Machine-learning estimates, not calculations

According to ML-r2SCAN+rVV10, the hexagonal CdSe (10-10)/BaMg₂Sb₂ (0001) interface has an ideal work of separation of 0.69 J/m2.